Every entry in this file is a machine-learned estimate of what the listed functional would return, not a calculated or measured result. Some random noise has been added.

If estimated r²SCAN is used for substitutional Ga at the boundary between Si (111) and a film of V<sub>3</sub>Ge (remark: an idealized interface), the resulting segregation energy is -1.43 eV.
As for one Fe atom in an interstitial position at the boundary between Si (110) and a film of TaV<sub>2</sub> (remark: an idealized interface), the interface segregation energy (referenced to the dopant inside the semiconductor, negative if the best interface site attracts it) with estimated r²SCAN comes out at -2.9 eV.
Within the estimated r²SCAN approximation, the segregation energy for an interstitial Pd atom at the interface that Si (111) forms with V<sub>3</sub>Sn (relaxed from COD 1540204) (remark: an idealized interface) takes the value about -2.10 eV.
Estimated r²SCAN dopant segregation energy for the Al_Si substitutional defect at the interface of BaGe<sub>6</sub> on Si (110) (remark: an idealized interface): about -0.71 eV.
The estimated r²SCAN result for the segregation energy (final minus initial energy as the dopant leaves the semiconductor interior for the best interface site) of substitutional In at the interface between TaIr<sub>3</sub> (relaxed from COD 1538001) and Si (110) (remark: an idealized interface) is -1.69 eV.
Note on an interface between ReSi and Si (111) containing one In atom in place of a host Si atom (remark: an idealized interface): interface segregation energy with estimated r²SCAN is about -1.5 eV.
